Machine-learning estimates, not calculations

Compound & Symmetry & Case & Functional & Result \\
\hline
SiC & F-43m & Ca migration by the vacancy mechanism, 3C, on Si's site, paired with a vacancy of Si, charge +2 & ML-predicted HSE06 & migration enthalpy 5.85 eV \\
θ-Al2O3 & - & interstitial Ta atoms with charge +5 & ML-predicted r2SCAN & activation energy for migration 2.27 eV \\
CdTe & - & 0 state of S on the Te site paired with a Te vacancy, zinc-blende & estimated r2SCAN & activation energy for migration 1.59 eV \\
GaAs & - & interstitial Ta, q = +3, zinc-blende & estimated r2SCAN & hopping barrier for long-range diffusion 1.76 eV \\
Cu2O & - & Cr on interstitial sites with charge +3, cuprite & ML-r2SCAN & rate-limiting migration barrier 0.88 eV \\
GeO2 & P42/mnm & +4 state of C atom at an interstitial site, rutile & ML-predicted r2SCAN & migration barrier 1.29 eV \\
TiO2 & I41/amd & Ca substituting Ti and migrating via a Ti vacancy carrying total charge -6, anatase & ML-HSE06 & diffusion barrier 2.18 eV \\